To the reader: each result here is what a machine-learned model estimates the named functional would give, not a calculation or measurement. Some random noise has been added.

Method: ML-HSE06 hybrid DFT; property: binding energy of the complex for neutral defects (positive = bound); structure: P on O's site next to Te on O's site in cubic Sc2O3 (Ia-3); value: about 1.1 eV.
The ML-r2SCAN meta-GGA result for the relaxed work of separation (cost per unit area of detaching the film, with the impurity on the more favourable face) of Sn(100) on ZrN(001) with a sheet density of 7.6e14 S atoms per cm² where the two meet (remark: not checked against measurements) is about 0.3 J/m^2.
ML-r2SCAN+rVV10 puts the relaxed separation energy per unit area for Re(0001)/MgWO4(-111) with N at a coverage of 0.63 ML between film and substrate (remark: this method failed a lab check: a work of adhesion's change between two substrates) at 0.2 J/m^2.
Using ML-HSE06 hybrid DFT, we find that the binding energy of the complex for neutral pair from neutral constituents (isolated defects minus complex) for a manganese dopant on a silicon site complexed with a vanadium dopant on a silicon site in zinc-blende Si<sub>0.5</sub>Ge<sub>0.5</sub> (an ordered alloy) is about 1.3 eV.
As for a Te–Al defect pair (Te_O–Al_i) in rutile tin(IV) oxide (No. 136), the binding energy for neutral defects (> 0 is attractive) with ML-HSE06 hybrid DFT comes out at about 0.1 eV.
Note on the nearest-neighbour pair of Si substituting for Mo and one Nb atom in place of a host Mo atom in 1L MoSe2: association energy (energy released on pairing, with all species neutral) with ML-HSE06 hybrid DFT is 0.8 eV.
ML-r2SCAN meta-GGA best-site segregation energy for an interface between Zn and Si(110) containing the S interstitial (remark: an idealized interface): about -4.24 eV.
For reference, the ML-r2SCAN meta-GGA impurity-modified work of separation for Sn(100) bonded to W-terminated WC(0001) with N at a coverage of 0.95 ML in between (remark: not checked against measurements) is 1.0 J/m^2.
The entry for the Al(i)–Co(i) center in rhombohedral AlLaO3 (R-3c) records the ML-HSE06 hybrid DFT complex binding energy (energy cost of separating the pair) for neutral pair from neutral constituents as 0.74 eV.
